# A fitted model's guesses for materials that may not exist (not simulated directly)

We ran ML-r2SCAN+rVV10 on a K2O(110)/AlInAs2(112) [zincblende (110)] stack and found that its interface dipole is -3.23 eV.

When Fd-3m HfMo2(100) on Fm-3m SrSe(100) is calculated with ML-r2SCAN+rVV10, the interface dipole is 1.42 eV.

We ran ML-r2SCAN+rVV10 on an InGaP2(001) [zincblende (100)]/cubic CsPbBr3(100) stack and found that its interface dipole is 0.13 eV.

When a Sb2Te2Se(0001)/Ca3WO6(010) stack is calculated with ML-r2SCAN+rVV10, the interface dipole is 0.10 eV.

When F-43m ZnTe(110) on Pnma SrCaSi(100), fit 2 is calculated with ML-r2SCAN+rVV10, the interface dipole is 2.14 eV.

When a Ba4Sb2O(001)/GaP(110) stack is calculated with ML-r2SCAN+rVV10, the interface dipole is -1.36 eV.

We ran ML-r2SCAN+rVV10 on a MoSi2(001)/Bi2Te2Se(0001) stack and found that its interface dipole is 0.25 eV.

We ran ML-r2SCAN+rVV10 on a NdHg(111)/LiTaO3(11-20) stack and found that its interface dipole is -1.02 eV.

When a CoSi2(111)/Cu2GeSe3(010) stack is calculated with ML-r2SCAN+rVV10, the interface dipole is 0.47 eV.

When P63/mmc Li3As(10-11) on P63mc AlN(11-20) is calculated with ML-r2SCAN+rVV10, the interface dipole is -1.31 eV.

We ran ML-r2SCAN+rVV10 on a NaF(100)/CuInTe2(110) stack, lattice match 2 and found that its interface dipole is -1.34 eV.

We ran ML-r2SCAN+rVV10 on a Nb2B3(010)/CaCl2(010) stack and found that its interface dipole is -0.10 eV.

When a tetragonal MoO2(001)/Bi2TeO6(010) stack is calculated with ML-r2SCAN+rVV10, the interface dipole is -1.21 eV.

We ran ML-r2SCAN+rVV10 on a CoAl(110)/FeP2(010) stack and found that its interface dipole is -0.13 eV.

When a tetragonal ZrO2(001)/LaYO3(100) stack is calculated with ML-r2SCAN+rVV10, the interface dipole is 1.78 eV.

When an Al5C3N(0001)/Ba4Sb2O(001) stack is calculated with ML-r2SCAN+rVV10, the interface dipole is 0.30 eV.

When Cmcm Hf3AlN(001) on Fm-3m MgO(100), fit 2 is calculated with ML-r2SCAN+rVV10, the interface dipole is 2.10 eV.

When a bcc W(100)/LiZnP(110) stack is calculated with ML-r2SCAN+rVV10, the interface dipole is 0.91 eV.

We ran ML-r2SCAN+rVV10 on R-3m Bi2Se3(0001) on R-3c Ga2O3(10-11) and found that its interface dipole is -0.61 eV.

We ran ML-r2SCAN+rVV10 on a Rb2S3(100)/SrAs(10-10) stack and found that its interface dipole is 0.93 eV.

When an AgCuS(010)/Cu2MgSiS4(010) stack is calculated with ML-r2SCAN+rVV10, the interface dipole is 0.27 eV.

We ran ML-r2SCAN+rVV10 on P63mc BeO(11-20) on P-3m1 SrMg2Sb2(0001) and found that its interface dipole is -0.60 eV.

We ran ML-r2SCAN+rVV10 on a KDyS2(10-14)/CsPbCl3(100) stack and found that its interface dipole is -0.05 eV.

We ran ML-r2SCAN+rVV10 on a Sr2NBr(0001)/PbO(100) stack and found that its interface dipole is -0.07 eV.

When a CaMg2N2(10-11)/BaSnO3(100) stack is calculated with ML-r2SCAN+rVV10, the interface dipole is -1.19 eV.

When an As(0001)/hexagonal CdS(10-10) stack is calculated with ML-r2SCAN+rVV10, the interface dipole is -0.66 eV.

We ran ML-r2SCAN+rVV10 on P-4m2 InGaAs2(100) [zincblende (110)] on Fm-3m Li2Se(111) and found that its interface dipole is 0.92 eV.

We ran ML-r2SCAN+rVV10 on a LiI(110)/ZnSe(100) stack and found that its interface dipole is -0.48 eV.

We ran ML-r2SCAN+rVV10 on a CsF(100)/ferroelectric orthorhombic HfO2(110) stack and found that its interface dipole is -2.46 eV.

We ran ML-r2SCAN+rVV10 on a NaCl(110)/Sb2S3(100) stack and found that its interface dipole is -0.13 eV.

When a PbZrO3(011)/hexagonal ZnS(0001)A [4H polytype] stack, lattice match 2 is calculated with ML-r2SCAN+rVV10, the interface dipole is -0.56 eV.

When R-3m RbTbSe2(0001) on I4/m Ga2Te5(100) is calculated with ML-r2SCAN+rVV10, the interface dipole is -2.87 eV.